Machine-learning estimates, not calculations

Compound  Symmetry  Case  Functional  Result
diamond-cubic Ge  Fd-3m  Zn on Ge's site next to interstitial Li  ML-predicted hybrid DFT (HSE06)  binding energy (positive if they attract) (between neutral defects) 1.46 eV
c-silicon  -  F interstitial complexed with the Fe interstitial  ML-hybrid DFT (HSE06)  binding energy (positive if they attract) (F_i(-1) + Fe_i(+1) → F_i–Fe_i(0)) 1 eV
HfZrO4 (HZO)  Pc, no. 7  Be on the Zr site complexed with an O interstitial, an ordered alloy  ML-estimated hybrid DFT (HSE06)  binding energy (positive if they attract) (Be_Zr(+1) + O_i(0) → Be_Zr–O_i(+1)) 2.06 eV
alpha-quartz germanium dioxide  P3121, no. 152  C on the O site complexed with Lu on the Ge site  ML-hybrid DFT (HSE06)  binding energy (positive if they attract) (C_O(-2) + Lu_Ge(-1) → C_O–Lu_Ge(-3)) -1.38 eV